Learned estimates of DFT results for possibly hypothetical materials (not calculations).

- Ca₆PtBi₂ (space group P6₃cm): ML-r2SCAN+rVV10 worst-axis resistivity scaling figure of merit ρ_0 × λ 132 ×10⁻¹⁶ Ω m²
- LaCrBWN₄ (space group Pm): ML-DFT (r2SCAN) energy of the lowest non-ferromagnetic order relative to the ferromagnetic state -107 meV per magnetic atom
- SrSc₄InCuSe₈S (space group Cc), at a temperature of 300 K: ML-DFT (r2SCAN) median lifetime of heat-carrying phonons 5.8 ps
- LaAu₂Ge₂ (space group I4/mmm): ML-DFT (r2SCAN) position of the lowest plasmon resonance 13.3 eV
- RbNiRhO₃ (space group P2₁/m): ML-r2SCAN shifted to the HSE06 gap zero-frequency electronic birefringence Δn(0) 0.33
- K2AgSb (space group Cmcm), Sn on Sb's site, in the growth that favours it most: ML-r2SCAN+rVV10 with HSE06 band edges (remark: further charges may be stable) formation energy at the VBM for charge state 0 0.60 eV
- Rb₂Pd₃Se₄ (space group C222₁): ML-r2SCAN+rVV10 energy spacing of the two uppermost valence bands 0.020 eV
- Ni6AuMgO2 (space group Fm-3m): ML-DFT (r2SCAN) absorptive part ε_2 of the complex permittivity for 633 nm light 12.0